Surrogate-model predictions for known or invented materials

Within ML-r²SCAN, Pt8BaK3 [No. 160] is found to have a plasma frequency of 4.20 eV. Hg in Ru at 800 K was studied in ML-r²SCAN, where its free energy of segregation to grain boundaries equals -0.88 eV. Within ML-r2SCAN+D3, melt-quenched amorphous gallium-arsenic-selenium (11 at.% Ga, 15 at.% As and 74 at.% Se) (remark: a learned potential made the glass) is found to have a formation energy of -0.12 eV/atom. Si1−xSnx (x = 0.03125)/Si1−xGex (x = 0.8125), pseudomorphic on Si(001) was studied in ML-HSE06+SOC (remark: this method failed a lab check), where its electron barrier from the first layer into the second equals 0.31 eV. 2L-NiSO3 was studied in ML-r2SCAN+rVV10 (remark: this method failed a lab check), where its work of separation equals 0.326 J/m². Within ML-r²SCAN, CrMn3S6 [No. 139] is found to have a formation energy of -0.89 eV/atom. AgPt8Ba3 [No. 160] was studied in ML-r²SCAN, where its formation energy equals -0.67 eV/atom. Within ML-HSE06+SOC, InxGa1−xP (x = 0.5)/In0.3125Ga0.6875As0.125P0.875, pseudomorphic on GaAs(001) (remark: this method failed a lab check) is found to have an electron barrier from the first layer into the second of 0.03 eV. melt-quenched amorphous zinc-tellurium-selenium (11 at.% Zn, 75 at.% Te and 14 at.% Se) was studied in ML-r2SCAN with HSE06's shift (remark: a learned potential made the glass; this method failed a lab check), where its predicted Tauc gap equals 0.62 eV. Within ML-r²SCAN, a dilute Sr dopant in bcc Ru is found to have a heat of solution from its element of 4.28 eV. Within ML-r²SCAN, HfAlLaSrO6 [No. 146] (remark: without LO-TO splitting) is found to have a highest zone-center phonon of 795 cm-1. PtZrCe2O8 [No. 164] was studied in ML-r²SCAN, where its shear modulus equals 67 GPa. Ca5GeBi2 [No. 62] was studied in ML-r2SCAN+rVV10, where its shear modulus equals 24.5 GPa. Within ML-HSE06+SOC, In0.1875Al0.1875Ga0.625As0.5Sb0.5/In0.375Ga0.625As0.5625P0.4375, pseudomorphic on GaAs(110) (remark: this method failed a lab check) is found to have an electron barrier from the first layer into the second of -0.02 eV. Within ML-r2SCAN+rVV10, the (100) facet of FeK2GeTe4 [No. 121] is found to have an ionization potential of 4.98 eV. Within ML-r2SCANh, Mg2Na2SiGeF14 [No. 164] (remark: without LO-TO splitting) is found to have a highest zone-center phonon of 781 cm-1. The (0001) facet of TiAlSbO6 [No. 163] (from the bulk band edges) was studied in ML-r2SCAN+U, where its ionization potential equals 9.01 eV. F on the O site (F_O) in orthorhombic Ta2ZnO6 was studied in ML-HSE06 (remark: further charges may be stable), where its transition level above valence band (0/-1) equals 4.53 eV. Within ML-HSE06, Mn on V's site in Sr2BiV3O11 [P-1] (remark: further charges may be stable) is found to have a transition level above valence band (+1/0) of 1.10 eV. Within an ML model of a dielectric-dependent hybrid+SOC, CaSnO3/CaxPb1−xHfO3 (x = 0.5), pseudomorphic on La0.5Bi0.5Ga0.75In0.25O3(001) (remark: this method failed a lab check) is found to have a hole barrier from the first layer into the second of -1.91 eV. W2Ti2C3 [No. 12] was studied in ML-r²SCAN, where its shear modulus equals 160 GPa. MgMnSi [No. 129] was studied in ML-r2SCAN, quasi-harmonic to first order, where its mean linear thermal expansion at 300 K by r2SCAN equals 15.0 10⁻⁶/K. Within ML-r²SCAN, the (0001) facet of Ti2LiSi2N5 [No. 156] is found to have a surface energy of 0.25 J/m2. amorphous W62S23Te15 was studied in ML-r2SCAN+rVV10 (remark: a learned potential made the glass), where its formation energy equals 0.09 eV/atom. Interstitial Zr (Zr_i) diffusion in Zr3Cu [No. 221] (path: the easiest) was studied in ML-r2SCAN on a learned potential's paths, where its migration barrier equals 0.28 eV. Al4As3P [No. 121] was studied in ML-r²SCAN, where its electronic permittivity by r2SCAN equals 8.0. amorphous Hf62La22Si16 oxynitride with 39% N was studied in ML-r2SCAN+rVV10 (remark: a learned potential made the glass), where its formation energy equals -2.81 eV/atom. Ti2Ga3 on c-BN(110) was studied in ML-r2SCAN with HSE06 band edges (remark: this method failed a lab check), where its electron barrier equals 3.08 eV. Within ML-r2SCAN+rVV10, melt-quenched amorphous Si19.6Al11.2Te5.4O57.4N6.4 (remark: a learned potential made the glass) is found to have a density of 3.09 g/cm³. Within ML-HSE06, the (0001) facet of NdCsSe2 [No. 166] (from the bulk band edges) (remark: 4f levels left out) is found to have an ionization potential of 2.17 eV. Within ML-HSE06, Ge on the P site (Ge_P) in SiP2 [No. 55] (remark: further charges may be stable) is found to have a transition level above valence band (+1/0) of 0.24 eV. Within ML-r²SCAN, the (100) facet of CrAu3 [No. 129] is found to have a work function of 4.71 eV.